Output of a DFT surrogate for known or invented materials.

Crystal  Theory  Remark  Young's modulus [GPa]
melt-quenched amorphous Zr₀.₄Si₀.₃₂W₀.₂₈O₂.₂₈  ML-r2SCAN+rVV10  a learned potential made the glass  63
melt-quenched amorphous Zn₀.₅₈W₀.₂₂Si₀.₂O₁.₆₄  ML-r2SCAN+rVV10  a learned potential made the glass  64
melt-quenched amorphous Si₀.₈₆Ge₀.₀₉Al₀.₀₅O₁.₉₈  ML-r2SCAN+rVV10  a learned potential made the glass  66
amorphous Al94Ca6 oxide  ML-r2SCAN+rVV10  a learned potential made the glass  151
amorphous Si68Mg18B14 oxynitride with 17% N  ML-r2SCAN+rVV10  a learned potential made the glass  88
a-W₀.₅₁Fe₀.₃₈B₀.₁₁  ML-r²SCAN  a learned potential made the glass; the modulus is about 15% above a fully relaxed glass's  201
melt-quenched amorphous Ta₀.₉₆In₀.₀₄O₂.₄₆  ML-r2SCAN+rVV10  a learned potential made the glass  92
amorphous Y48Ta32Al20 oxide  ML-r2SCAN+rVV10  a learned potential made the glass  114
amorphous Ti65Si35 oxide  ML-r2SCAN+rVV10  a learned potential made the glass  86
melt-quenched amorphous Sb₀.₃₅Se₀.₆₅  ML-r2SCAN+rVV10  a learned potential made the glass  19.7
melt-quenched amorphous Si₀.₈₁Zn₀.₁₄B₀.₀₅O₁.₈₄  ML-r2SCAN+rVV10  a learned potential made the glass  59
melt-quenched amorphous Zr₀.₁₁Sb₀.₃₂Se₀.₅₇  ML-r2SCAN+rVV10  a learned potential made the glass  24.0